{"formula": "ZnMnAl4O8", "sg": "Cm", "xc": "ML-hybrid DFT (HSE06)", "refraction index": 1.77}
{"formula": "Hg1201 (Ba2CuHgO4)", "sg": "P4/mmm", "xc": "ML-r²SCAN and HSE06", "refraction index": 2.09}
{"formula": "Ga3TcBi4O14", "sg": "I-4m2", "xc": "ML-DFT (r2SCAN)", "refraction index": 2.55}
{"formula": "KZnNpSe3", "sg": "Cmcm", "xc": "ML-hybrid DFT (HSE06)", "refraction index": 2.35}
{"formula": "KPCuO4", "sg": "P3m1", "xc": "ML-hybrid DFT (HSE06)", "refraction index": 1.609}
{"formula": "BaNiO2", "sg": "P3121", "xc": "ML-DFT (r2SCAN)", "refraction index": 2.20}
{"formula": "SrBi2PdO6", "sg": "R3", "xc": "ML-DFT (r2SCAN)", "refraction index": 2.67}
{"formula": "Rh2Mo3O12", "sg": "Fmmm", "xc": "ML-hybrid DFT (HSE06)", "refraction index": 2.23}
{"formula": "Ba2La2Ti2Al3Cu3O17", "sg": "P2/c", "xc": "ML-hybrid DFT (HSE06)", "refraction index": 2.20}
{"formula": "BaDy2Se4", "sg": "Pnma", "xc": "ML-r²SCAN+rVV10 and HSE06", "refraction index": 2.46}
{"formula": "Rb2B10H10", "sg": "P-421m", "xc": "ML-hybrid DFT (HSE06)", "refraction index": 1.614}
{"formula": "Ba3CuTa2O9", "sg": "C2/m", "xc": "ML-hybrid DFT (HSE06)", "refraction index": 2.07}
{"formula": "GeAs2O7", "sg": "P-1", "xc": "ML-hybrid DFT (HSE06)", "refraction index": 1.72}
{"formula": "Cr2BrClO2", "sg": "Pmmn", "xc": "ML-hybrid DFT (HSE06)", "refraction index": 2.03}
{"formula": "CaV7Ag15O28", "sg": "C2/m", "xc": "ML-hybrid DFT (HSE06)", "refraction index": 2.31}
{"formula": "AsN2", "sg": "Pa-3", "xc": "ML-hybrid DFT (HSE06)", "refraction index": 2.69}